Q: What does ML-r2SCAN, quasi-harmonic to first order give for Ni3Sb in Pm-3m?
A: The mean linear thermal expansion at 300 K by r2SCAN is 13.9 10⁻⁶/K.